Surrogate-model predictions for possibly hypothetical materials.

| crystal | space group | functional | valence-band hole effective mass within the ab plane [m₀] |
|---|---|---|---|
| tetragonal Hg$_4$BeF$_{10}$ | I4/m, No. 87 | ML-r2SCAN+U | 6.0 |
| Li8SiO6 | P63cm | ML-r2SCAN | 9.1 |